These calculated values have been blurred a little, so none is exact

| Compound | Symmetry | System | Theory | Remark | Result |
|---|---|---|---|---|---|
| AlN (aluminum nitride) | - | Mg_Al–Mg_Al pair | approximate hybrid DFT (HSE06) | - | pair binding energy for (Mg_Al–Mg_Al)[+1] from Mg_Al[0] + Mg_Al[0] + h⁺ (isolated defects minus complex) 0.18 eV |
| 4H-SiC | P63mc | B on Si's site next to vanadium (V, which isn't a vacancy) on Si's site | approximate hybrid DFT (HSE06) | - | pair binding energy for (B_Si–vanadium_Si)[0] from B_Si[-1] + vanadium_Si[+1] (isolated defects minus complex) 0.46 eV |
| α-stannous oxide | P4/nmm | Vac_Sn–Vac_Sn pair | approximate hybrid DFT (HSE06) | the host may rearrange around v_Sn–v_Sn(-2) | pair binding energy for Fermi level in the middle of the gap (isolated defects minus complex) -0.4 eV |
| α-quartz silicon dioxide | - | F_i–Ge_Si pair | approximate hybrid DFT (HSE06) | Ge_Si–F_i can rearrange into a lower defect; F_i can rearrange into a lower defect | pair binding energy for Fermi level at the conduction band minimum (isolated defects minus complex) 0.29 eV |
| rutile titania | P42/mnm | Nb_Ti–F_O pair | approximate hybrid DFT (HSE06) | sensitive to the host's soft mode | pair binding energy for (F_O–Nb_Ti)[+1] from F_O[0] + Nb_Ti[+1] (isolated defects minus complex) -0.05 eV |
| CoSi2 (cobalt disilicide) | Fm-3m | Vac_Co-mediated Sn_Co diffusion, fluorite-type | approximate DFT (r2SCAN) | In r2SCAN the search met a form with two or more host atoms on other elements' sites, 1.5 eV under the path's top | migration energy (Em) for three-dimensional transport 3.24 eV |
| sinoite (disilicon dinitride oxide) | - | Vac_Si–Vac_N pair | approximate hybrid DFT (HSE06) | v_N–v_Si(-2) can rearrange into a lower defect; v_N–v_Si(-3) can rearrange into a lower defect; v_N–v_Si(-3) may not be converged; v_N–v_Si can rearrange into a lower defect | triple acceptor level (-3/-2) above Ev 3.42 eV |
| tetragonal strontium titanium oxide | I4/mcm | Sc_Ti–Na_Sr pair | approximate hybrid DFT (HSE06) | sensitive to the host's soft mode; the perfect host can distort, which the reference lacks; the host may rearrange around Na_Sr–Sc_Ti(0) | transition level (-2/0) above Ev 0.68 eV |
| monoclinic hafnium dioxide | - | Si_Hf–Lu_Hf pair | approximate hybrid DFT (HSE06) | some electrons of Lu_Hf–Si_Hf(-3) may be the host's own; some electrons of Si_Hf(-2) may be the host's own | pair binding energy for (Lu_Hf–Si_Hf)[-3] from Lu_Hf[-1] + Si_Hf[-2] (isolated defects minus complex) -0.08 eV |
| CuAu-I ordered InGaAs2 | P-4m2 | Si on In's site next to a vacancy of Ga, an ordered alloy | approximate hybrid DFT (HSE06) | Si_In–v_Ga(0) may not be converged; Si_In–v_Ga can rearrange into a lower defect; v_Ga can rearrange into a lower defect | pair binding energy for (Si_In–Vac_Ga)[0] from Si_In[+1] + Vac_Ga[-1] (isolated defects minus complex) 0.37 eV |
| rhombohedral lanthanum aluminum oxide | - | Mg_Al–Mg_Al pair | approximate hybrid DFT (HSE06) | the host may rearrange around Mg_Al–Mg_Al(+2) | pair binding energy for (Mg_Al–Mg_Al)[+2] from Mg_Al[+1] + Mg_Al[+1] (isolated defects minus complex) 0.61 eV |
| beta-gallia | - | Li_i–Fe_Ga pair | approximate hybrid DFT (HSE06) | - | pair binding energy for (Fe_Ga–Li_i)[0] from Fe_Ga[-1] + Li_i[+1] (isolated defects minus complex) 0.66 eV |
| ZnSe (zinc(II) selenide) | - | Vac_Zn-mediated Na_Zn diffusion, charge state -3 | approximate DFT (r2SCAN) | The guest and the vacancy have formal charges of one sign, so they may repel, and be kept together only by the definition; In r2SCAN a form with the empty site further from the guest, or the host further rearranged, lies up to 0.2 eV below the lowest compact form; The r2SCAN search in 128 sites also met a path whose top is at only about 1.0 eV | migration energy (Em) for three-dimensional transport 1.45 eV |
| InGaZnO4 (IGZO) | P2/m | Sn_Ga–F_O pair, alloy with ordered site occupancy | approximate hybrid DFT (HSE06) | - | pair binding energy for (F_O–Sn_Ga)[0] from F_O[+1] + Sn_Ga[+1] + 2 e⁻ (isolated defects minus complex) -0.36 eV |
| GaP (gallium(III) phosphide) | - | Zn_Ga–Zn_Ga pair | approximate hybrid DFT (HSE06) | - | pair binding energy for neutral defects (isolated defects minus complex) 0.1 eV |
| wurtzite GaN | P63mc | In on Ga's site next to S on N's site | approximate hybrid DFT (HSE06) | - | pair binding energy for neutral defects (isolated defects minus complex) -0.42 eV |